{"formula": "ordered MgGe0.5Si0.5P2", "sg": "I-42m, no. 121", "xc": "ML-r2SCAN+rVV10", "bulk modulus B_0 [GPa]": 77}
{"formula": "Cu3Au12Zn", "sg": "P4/mmm", "xc": "ML-DFT-r2SCAN", "bulk modulus B_0 [GPa]": 152}
{"formula": "Y2C2Te", "sg": "C2/c", "xc": "ML-DFT-r2SCAN", "bulk modulus B_0 [GPa]": 74}
{"formula": "Ho-Au-Al compound HoAuAl", "sg": "Pnma, no. 62", "xc": "ML-DFT-r2SCAN", "bulk modulus B_0 [GPa]": 106}
{"formula": "Cd3TeO6", "sg": "R3, no. 146", "xc": "ML-DFT-r2SCAN", "bulk modulus B_0 [GPa]": 140}
{"formula": "Zr-Pt-In compound ZrPt12In3", "sg": "P4/mmm, no. 123", "xc": "ML-DFT-r2SCAN", "bulk modulus B_0 [GPa]": 222}
{"formula": "Ca2PtZn5", "sg": "Cmcm", "xc": "ML-DFT-r2SCAN", "bulk modulus B_0 [GPa]": 65}
{"formula": "Y3Ni2", "sg": "Cmmm", "xc": "ML-DFT-r2SCAN", "bulk modulus B_0 [GPa]": 64}
{"formula": "LuIn2Ga3O9", "sg": "C2/c", "xc": "ML-DFT-r2SCAN", "bulk modulus B_0 [GPa]": 165}
{"formula": "Al4TeCu", "sg": "P4/mmm", "xc": "ML-DFT-r2SCAN", "bulk modulus B_0 [GPa]": 69}
{"formula": "Cu3Si2Bi3", "sg": "Cc", "xc": "ML-DFT-r2SCAN", "bulk modulus B_0 [GPa]": 64}
{"formula": "Sr5N2Se2", "sg": "C2/m, no. 12", "xc": "ML-r2SCAN+rVV10", "bulk modulus B_0 [GPa]": 47.1}